Estimates, from a fitted model

Columns: ML-estimated Young's modulus [GPa]; ML-estimated melting point [K]
B3Ta2Ti3O2: 395, 2578
Ni₀.₉₈Cr₀.₀₂: 221, 1700
Ni₉GaLa₂: 153, 1498
Nb2PbC: 183, 2027
Pd₃Ga: 162, 1452
RhTiSb: 155, 1792
Y0.13Hf0.87O1.926: 235, 2445
CoSrP: 107, 1616
Hf₀.₂₁Ti₀.₇₉: 115, 1758
Ti₀.₉₅In₀.₀₅ (No. 194): 119, 1700
Mn₂NaSr₈N₈: 80, 1405
Sc₂Zr₆Ni₁₀Ga₃: 147, 1539
CsGe₃: 32.5, 787
Ti₀.₃₆Ta₀.₄₃W₀.₀₂₁V₀.₁₈₉C: 506, 3007
Hf₂Sm₂O₇: 235, 2625
K2Sb3: 22.3, 802
AuSi2: 129, 1078
Ti₃Cu₂: 143, 1288
Co3In: 129, 1327
Hf0.6Nb0.4B2: 552, 3441
Ta₄ZrN₅: 472, 3009
La2N0.1C2.925: 110, 1863
Ti₀.₉₈Nb₀.₀₂C₀.₉₄: 464, 3308
Al₀.₉₁Ge₀.₀₉Co: 257, 1754